{"compound": "Rh₉Co₆Zn₃Sc₆La₂", "space_group": "P3m1, no. 156", "method": "ML-DFT-r2SCAN", "plasma energy [eV]": 2.28}
{"compound": "In₀.₄₃₇₅Ga₀.₅₆₂₅As/Zn₀.₈₇₅Cd₀.₁₂₅Se heterojunction on a (001) InP substrate", "method": "ML-HSE06 + spin-orbit coupling", "remark": "this method failed a lab check", "barrier height for electrons going from In₀.₄₃₇₅Ga₀.₅₆₂₅As to Zn₀.₈₇₅Cd₀.₁₂₅Se [eV]": 0.48}
{"compound": "yttrium copper oxide YCuO₃", "space_group": "Pbcm, no. 57", "method": "ML-DFT-r2SCAN", "electronic contribution to the dielectric constant": 6.35}
{"compound": "amorphous Fe47P21W32", "method": "ML-DFT-r2SCAN", "remark": "a learned potential made the glass", "ΔEf [eV atom⁻¹]": 0.04}